Machine-learning estimates for materials that may not exist:

We ran ML-r²SCAN+rVV10 with HSE06 band edges on SrH2(100) on top of RbLuSe2(10-14) and found that its band offset VBM(film) − VBM(substrate) is -0.90 eV.
We ran ML-r²SCAN+rVV10 with HSE06 band edges on AlTaO4(010) on top of Ba2NF(10-14) and found that its band offset VBM(film) − VBM(substrate) is -2.72 eV.
When BaCu2S2(001) on top of ScN(100) is calculated with ML-r²SCAN+rVV10 with HSE06 band edges, the band offset VBM(film) − VBM(substrate) is -0.04 eV.
We ran ML-r²SCAN+rVV10 with HSE06 band edges on GaP(100) on top of MnTiO3(10-14) and found that its band offset VBM(film) − VBM(substrate) is 1.75 eV.
When ZnTe(100) on top of BaSnO3(100) is calculated with ML-r²SCAN+rVV10 with HSE06 band edges, the band offset VBM(film) − VBM(substrate) is 2.28 eV.
We ran ML-r²SCAN+rVV10 with HSE06 band edges on SrS2(112) on top of K2PtS2(011) and found that its band offset VBM(film) − VBM(substrate) is 0.39 eV.
When Ba2PbO4(110) on top of CuBS2(101) is calculated with ML-r²SCAN+rVV10 with HSE06 band edges, the band offset VBM(film) − VBM(substrate) is -1.33 eV.
We ran ML-r²SCAN+rVV10 with HSE06 band edges on Cs2O(0001) on top of CaMg2As2(0001) and found that its band offset VBM(film) − VBM(substrate) is 0.97 eV.
When NdPdBi(110) on top of Lu2O3(110) is calculated with ML-r²SCAN+rVV10 with HSE06 band edges (remark: 4f levels left out), the band offset VBM(film) − VBM(substrate) is 3.89 eV.
When I4/mmm KAgO(110) on P-3m1 MgCl2(0001) is calculated with ML-r²SCAN+rVV10 with HSE06 band edges, the band offset VBM(film) − VBM(substrate) is 4.86 eV.
When SrTiN2(001) on top of ScAlN2(110) [wurtzite (10-10)], lattice match 2 is calculated with ML-r²SCAN+rVV10 with HSE06 band edges, the band offset VBM(film) − VBM(substrate) is 0.59 eV.
When P21/m V2O5(001) on R-3m Sb2Te2Se(0001) is calculated with ML-r²SCAN+rVV10 with HSE06 band edges, the band offset VBM(film) − VBM(substrate) is -2.58 eV.
We ran ML-r²SCAN+rVV10 with HSE06 band edges on LaOF(101) on top of SrZn2P2(0001) and found that its band offset VBM(film) − VBM(substrate) is -3.11 eV.
We ran ML-r²SCAN+rVV10 with HSE06 band edges on Fm-3m CaSe(100) on P63/mmc SrAgP(10-12) and found that its band offset VBM(film) − VBM(substrate) is -2.08 eV.
When CuRhO2(11-20) on top of hexagonal MoTe2(0001), lattice match 2 is calculated with ML-r²SCAN+rVV10 with HSE06 band edges, the band offset VBM(film) − VBM(substrate) is -0.23 eV.
When rhombohedral LaAlO3(01-12) on top of BaO(100) is calculated with ML-r²SCAN+rVV10 with HSE06 band edges, the band offset VBM(film) − VBM(substrate) is -0.48 eV.